Machine-learning estimates, not calculations

Within ML-estimated HSE06, a defect pair of Li at an interstitial site and Be at an interstitial site in monoclinic HfO2 is found to have a binding energy of the complex (neutral defects, > 0 is attractive) of 0.47 eV. A defect pair of a Se-on-Si substitution and a B-on-Si substitution in 4H-SiC in No. 186 was studied in ML-predicted HSE06, where its binding energy of the complex (EF at the VBM, > 0 is attractive) equals 0.77 eV.